Estimated by a model fitted to DFT

ML-estimated HSE06 predicts that Sn on Hf's site next to interstitial Mn in monoclinic HfO2 (P21/c) has an E$_{bind}$ (($\mathrm{Sn_{Hf}}$-$\mathrm{Mn_{i}}$)$^{+}$ from $\mathrm{Sn_{Hf}}^{0}$ + $\mathrm{Mn_{i}}^{+}$, > 0 is attractive) of 0.28 eV.